Surrogate-model predictions

Formula & Theory & Remark & Work of separation per unit area [J/m2] \\
\hline
cubic NdCd (100) covered by orthorhombic BaPd (010) & ML-r²SCAN+rVV10 & - & 1.22 \\
trigonal CaMg2Bi2 (0001) covered by cubic ZnS (111)B & ML-r²SCAN+rVV10 & - & 1.07 \\
hexagonal Mg (0001) covered by trigonal Ni2In3 (10-10) & ML-r²SCAN+rVV10 & - & 2.02 \\
cubic Li2S (110) covered by tetragonal In (101) & ML-r²SCAN+rVV10 & this method failed a lab check: work of separation & 0.45 \\
tetragonal SrMoO4 (001) covered by orthorhombic Ru5Si3 (010) & ML-r²SCAN+rVV10 & this method failed a lab check: work of separation & 1 \\
cubic GaAs (111)B covered by hexagonal Zr5Ge3 (0001) & ML-r²SCAN+rVV10 & this method failed a lab check: work of separation & 2.59 \\
tetragonal Ba2HfS4 (001) covered by orthorhombic TiSi (210) & ML-r²SCAN+rVV10 & this method failed a lab check: work of separation & 1.17 \\
tetragonal ZnP2 (001) covered by cubic La (100) & ML-r²SCAN+rVV10 & this method failed a lab check: work of separation & 1.97 \\